Estimates, from a fitted model

For each compound: ML-estimated room-temperature resistivity [μΩ cm]; ML-estimated enthalpy of formation [eV/at.]
NbSn6V6 is 187, -0.18
PrNi4As12 is 138, -0.38
MnIr2 is 21.3, -0.21
PrAl0.47Si1.53 is 63, -0.72
Ca2Pt2Pb is 28.2, -0.79
Yb2Pd2Pb [P4_2/mnm, no. 136] is 27.2, -0.81
HHfCsOs is 107, -0.29
Nb4Co2S is 134, -0.45
TmIr6Ge6 is 143, -0.50
HPt [P-3m1] is 17.5, 0.08
AsPdO is 66, -0.79
B6Rh5 is 33.2, -0.36
Er0.5Dy0.5NiGa5 [P4/mmm, no. 123] is 23.8, -0.48
Sr3Ir4Ge13 is 171, -0.45
Gd3PbC is 120, -0.68
GdFe2Co2Sb is 110, -0.35